Values estimated by a neural network for known or invented materials (not simulated directly):

Ni$_{3}$W/a-HfO$_{2}$ interface / ML-DFT (r2SCAN) (remark: a learned potential made the glass) / rigid work of separation: 2.01 J m⁻²
monoclinic ordered In$_{0.75}$Al$_{0.25}$N (#6), N vacancy ($\mathrm{V_{N}}$) / ML-hybrid DFT (HSE06) (remark: further charges may be stable) / E(0/-) - E$_{VBM}$: 1.86 eV